compound, space group, system, method, remark, result
"Fm-3m KCl(100) on Pn-3m Cu2O(111), fit 2", -, -, ML-r2SCAN+rVV10, this method failed a lab check, work of separation (WoS) 0.62 J/m²
orthorhombic SrV8Ir4, Imma, -, ML-r2SCAN, -, ΔEf -0.40 eV atom⁻¹
GdV2SnBr9, P-1, -, ML-r2SCAN+rVV10, -, ΔEf -1.37 eV atom⁻¹
CaxPb1−xSnO3 (x = 0.5)/BiScO3 heterojunction grown on NaNbO3(001), -, -, an ML model of a dielectric-dependent hybrid with spin–orbit coupling, this method failed a lab check, VBO (Ca0.5Pb0.5SnO3 relative to BiScO3) -0.08 eV
tetragonal Tl2NbI4F2, I4/mmm, -, ML-r2SCAN+rVV10, -, mh 1.46 m_e
trigonal Nb7Ga3, P3m1, -, ML-r2SCAN, -, plasma frequency ωp 2.63 eV
trigonal RaZn3Se4(10-10), P3121, -, ML-RPBE, -, E_ads(H) from RPBE 1.28 eV
monoclinic CuCdGaS3, Cm, indium dopant on a cadmium site (In_Cd), ML-HSE06, further charges may be stable, ε(+/0) − Ev 1.38 eV